Surrogate-model predictions

With ML-predicted HSE06, we obtain for a complex of the vanadium interstitial and a C-for-B substitution in cubic B1 N1 in F-43m (remark: shallow levels aren't counted) a transition level above valence band (+2/+1) of 3.03 eV.

Calculations on the Si-P pair (Si<sub>Al</sub>–P<sub>Al</sub>) in w-AlN with ML-estimated HSE06 yield a binding energy (positive if they attract) (P_Al(+2) + Si_Al(+1) → P_Al–Si_Al(+3)) of -1.13 eV.

With ML-HSE06, we obtain for the Na-vacancy pair (Na<sub>i</sub>–V<sub>La</sub>) in rhombohedral LaAlO<sub>3</sub> in R-3c (remark: shallow levels aren't counted) a transition level above valence band (-1/-2) of 0.7 eV.

Calculations on the N-Ga pair (N<sub>O</sub>–Ga<sub>O</sub>) in ceria (CeO<sub>2</sub>) with ML-HSE06 (remark: shallow levels aren't counted) yield a transition level above valence band (+8/+6) of 0.94 eV.

Calculations on a complex of the vanadium interstitial and the F interstitial in monoclinic HfO<sub>2</sub> with ML-HSE06 (remark: shallow levels aren't counted) yield a transition level below conduction band (0/-1) of 1.41 eV.

With surrogate HSE06, we obtain for the vacancy-Pt pair (V<sub>Ge</sub>–Pt<sub>Ge</sub>) in α-Ge a binding energy (positive if they attract) (between neutral defects) of 1.65 eV.

With estimated HSE06, we obtain for the Na-As pair (Na<sub>Ga</sub>–As<sub>Ga</sub>) in hexagonal GaN a binding energy (positive if they attract) (As_Ga(+2) + Na_Ga(-1) → As_Ga–Na_Ga(+1)) of 1.47 eV.

Calculations on the Ca-C pair (Ca<sub>In</sub>–C<sub>In</sub>) in cubic In<sub>2</sub>O<sub>3</sub> with ML-predicted HSE06 yield a binding energy (positive if they attract) (C_In(+1) + Ca_In(-1) → C_In–Ca_In(0)) of 0.97 eV.

With ML-estimated HSE06, we obtain for C on P's site next to Ti on Ga's site in zinc-blende GaP in F-43m a binding energy (positive if they attract) (Fermi level at the conduction band's bottom) of -0.26 eV.

Calculations on Mn migration by the vacancy mechanism in SiC in P63mc (4H, on C's site, paired with a vacancy of C, charge -2) with ML-estimated HSE06 yield a migration barrier of 4.04 eV.

With ML-predicted HSE06, we obtain for the vacancy-Sc pair (V<sub>Si</sub>–Sc<sub>Si</sub>) in sinoite (Si<sub>2</sub>N<sub>2</sub>O) (remark: shallow levels aren't counted) a transition level above valence band (+1/0) of 1.02 eV.

Calculations on the Cu-Ge pair (Cu<sub>i</sub>–Ge<sub>Al</sub>) in sapphire (Al<sub>2</sub>O<sub>3</sub>) with surrogate HSE06 (remark: shallow levels aren't counted) yield a transition level above valence band (0/-2) of 7.07 eV.